# ML estimates

(201̄) Cu₁₆Ga₁₅BTe₁₆S₁₆ surface [P1, No. 1] by ML-r2SCAN+rVV10 → estimated band gap energy at the crystal face 0.8 eV
(112̄0) HgBeS₂ surface [R3m, No. 160] by ML-r2SCAN+rVV10 → estimated band gap energy at the crystal face 1.4 eV
(001) C₄H₇N₅O surface [P1̄, No. 2] by ML-r²SCAN → estimated band gap energy at the crystal face 3.2 eV
LaGaTeO6 [P312], (11-22) surface by ML-r²SCAN → estimated band gap energy at the crystal face 2.9 eV
Cd2Pd3O8 [R-3m], (0001) surface by ML-r²SCAN → estimated band gap energy at the crystal face 1.1 eV
(101̄) GaVO₄ surface [P2₁/c, No. 14] by ML-r²SCAN → estimated band gap energy at the crystal face 2.8 eV
RaWO4 [I41/a], (110) surface by ML-r²SCAN → estimated band gap energy at the crystal face 4.7 eV
(110) BaNiO₂ surface [Cmcm, No. 63] by ML-r²SCAN → estimated band gap energy at the crystal face 1.1 eV